Estimates, from a fitted model

compound | ML-estimated band gap [eV]
VNaP2S6, 1.6
BiEuI3Cl2, 2.0
Ce3Si2S8Br0.8Cl0.2, 2.7
Sc6Mo0.7W0.3O12, 3.6
Ba4NbInO8, 3.7
Ni0.85Mn0.15Cr2O4, 2.7
SiAg2As2, 0.75
K3Se3Sn, 2.2
Sr0.25Co0.75Cr2O4, 2.6
In0.93P0.07Ga0.5As0.5, 0.50
KN0.85B0.15O3, 4.2
TaCsN2 (No. 227), 2.5
NdBa2PO6, 5.4
GaInTe3, 1.1
Ag2GaAlSe4, 2.2
La2SiSO4, 3.8